Estimated by a model fitted to DFT

wurtzite AlN, nearest-neighbor pair of interstitial H and As replacing a N atom by estimated HSE06 -> binding energy (positive if they attract) (As_N(+1) + H_i(+1) → As_N–H_i(+2)) -0.18 eV
2H-MoS2 in P63/mmc, In on Mo's site next to interstitial F by ML-predicted HSE06 -> binding energy with pair and constituents neutral 0.12 eV
bulk 2H-WS2, N_S-Si_W pair by estimated HSE06 -> energy gain upon N_S(-1) + Si_W(-1) → N_S–Si_W(-2) -0.45 eV
diamond cubic Si in Fd-3m, vanadium (V, which isn't a vacancy) on Si's site next to interstitial Li by estimated HSE06 hybrid DFT -> binding energy (positive means attraction) for (vanadium_Si–Li_i)^{0} formed from vanadium_Si^{-} + Li_i^{+} 0.79 eV